Estimates for ideal, clean interfaces

CsICl2(01-12) (R-3m) deposited on Al2Ge2O7(11-1) (C2/c) / ML-predicted r2SCAN+rVV10 / work of separation (WoS): 0.4 J/m²
TaSi2(0001) (P6_422) deposited on MnPt(101) (P4/mmm) / ML-predicted r2SCAN+rVV10 / work of separation (WoS): 3.8 J/m²
SrSnO3(001) covered by Hf(0001) / ML-predicted r2SCAN+rVV10 (remark: this method failed a lab check: a work of adhesion's change between two substrates) / interfacial cleavage energy: 4.7 J/m²
Ag3AsS4(010) (Pmn2_1) deposited on GaP(111)A (F-43m) / ML-predicted r2SCAN+rVV10 / work of separation (WoS): 0.9 J/m²
LaMg2(100) (Fd-3m) deposited on CoSi2(111) (Fm-3m) / ML-predicted r2SCAN+rVV10 / work of separation (WoS): 2.8 J/m²
Mg(0001) (P6_3/mmc) deposited on V2O5(001) (P2_1/m) / ML-predicted r2SCAN+rVV10 (remark: this method failed a lab check: work of separation) / work of separation (WoS): 3.2 J/m²
P-3m1 Li2CeN2(0001) on Fm-3m Cs2PtCl6(111) / ML-predicted r2SCAN+rVV10 / work of separation (WoS): 0.7 J/m²
ScAl3(110) (Pm-3m) deposited on TaN(11-20) (P-6m2) / ML-predicted r2SCAN+rVV10 / work of separation (WoS): 3.5 J/m²
IrSi(101) (Pnma) deposited on Cs2GeF6(111) (Fm-3m) / ML-predicted r2SCAN+rVV10 (remark: this method failed a lab check: work of separation) / work of separation (WoS): 0.3 J/m²
Ni2Si(100) (Pnma) deposited on Zr3Al3C5(0001) (P6_3/mmc) / ML-predicted r2SCAN+rVV10 / work of separation (WoS): 3.3 J/m²
P63/mmc PtSb(10-10) on Pnma LaLuO3(100) / ML-predicted r2SCAN+rVV10 (remark: this method failed a lab check: work of separation) / work of separation (WoS): 0.8 J/m²
P63/mmc Mg(10-10) on P6/mmm TaB2(10-11) / ML-predicted r2SCAN+rVV10 / work of separation (WoS): 1.8 J/m²
CaMg2Sb2(0001) (P-3m1) deposited on ZrS2(0001) (P-3m1) / ML-predicted r2SCAN+rVV10 / work of separation (WoS): 0.5 J/m²
F-43m GaN(110) on F-43m AlSb(110) / ML-predicted r2SCAN+rVV10 / work of separation (WoS): 1.5 J/m²
CdSe(100) (F-43m) deposited on Li2O(111) (Fm-3m) / ML-predicted r2SCAN+rVV10 / work of separation (WoS): 0.5 J/m²
PdGe(011) (Pnma) deposited on Ga2S3(010) (Cc) / ML-predicted r2SCAN+rVV10 (remark: this method failed a lab check: work of separation) / work of separation (WoS): 0.7 J/m²
GeTe(100) (Fm-3m) deposited on CaS(100) (Fm-3m) / ML-predicted r2SCAN+rVV10 / work of separation (WoS): 0.6 J/m²
PbTi3O7(001) (P2_1/m) deposited on LuTaO4(010) (P2/c) / ML-predicted r2SCAN+rVV10 / work of separation (WoS): 1.2 J/m²
P6/mmm ScB2(10-11) on Pm-3m ScPt(110) / ML-predicted r2SCAN+rVV10 / work of separation (WoS): 3.3 J/m²
Ta3S2(010) (Aem2) deposited on ZrSi2(010) (Cmcm) / ML-predicted r2SCAN+rVV10 / work of separation (WoS): 1.5 J/m²
TiB(001) (Pnma) deposited on LaYO3(110) (Pnma) / ML-predicted r2SCAN+rVV10 (remark: this method failed a lab check: work of separation) / work of separation (WoS): 2.4 J/m²
TaO2(110) (P4_2/mnm) deposited on NbAu2(10-10) (P6/mmm) / ML-predicted r2SCAN+rVV10 / work of separation (WoS): 3.1 J/m²
Cmcm ScGe2(010) on Fm-3m Rh(100) / ML-predicted r2SCAN+rVV10 / work of separation (WoS): 5 J/m²
TbAs(100) (Fm-3m) deposited on ZnSe(110) (F-43m) / ML-predicted r2SCAN+rVV10 (remark: this method failed a lab check: work of separation) / work of separation (WoS): 0.6 J/m²